Learned estimates of DFT results (not first-principles results).

Calculations on orthorhombic C$_{5}$H$_{5}$NOS [Pna2$_{1}$, no. 33] with ML-r2SCAN+rVV10 yield a hole mass parallel to the c-axis of 4.2 m_e.
Calculations on monoclinic CaFe$_{2}$Se$_{3}$ [Pm, no. 6] with ML-r2SCAN+rVV10 yield a hole mass parallel to the c-axis of 3.1 m_e.
With ML-r2SCAN+rVV10, we obtain for orthorhombic CuAsTe$_{2}$ [Pnma, no. 62] a hole mass parallel to the c-axis of 1.30 m_e.
Calculations on rhombohedral Cs$_{2}$K$_{4}$Ag$_{6}$SbP$_{3}$ [R-3m, no. 166] with ML-r2SCAN+rVV10 yield a hole mass parallel to the c-axis of 1.15 m_e.
With ML-r2SCAN+rVV10, we obtain for monoclinic Y$_{10}$H$_{22}$B$_{4}$O$_{10}$ [C2, no. 5] a hole mass parallel to the c-axis of 1.12 m_e.
With ML-r2SCAN meta-GGA, we obtain for krieselite (Al$_{2}$GeO$_{4}$F$_{2}$) a hole mass parallel to the c-axis of 3.3 m_e.
With ML-r2SCAN+rVV10, we obtain for rhombohedral K$_{5}$AgBi$_{2}$ [R-3m, no. 166] a hole mass parallel to the c-axis of 2.68 m_e.
With ML-r2SCAN+rVV10, we obtain for CuK₄RbAs₂ [P6₃/mmc] a hole mass parallel to the c-axis of 5.7 m_e.